Machine-learning estimates, not calculations

## monoclinic HfO2 (space group P21/c), P on O's site next to interstitial Ni
ML-predicted HSE06 hybrid DFT results
remark: shallow levels aren't counted
(3+/4+) level relative to the valence band maximum: 1.85 eV

## hexagonal lanthanum sesquioxide, germanium–selenium defect pair ($\mathrm{Ge_{La}}$–$\mathrm{Se_{O}}$)
ML-estimated HSE06 hybrid DFT results
remark: shallow levels aren't counted
(+/3+) level relative to the valence band maximum: 1.54 eV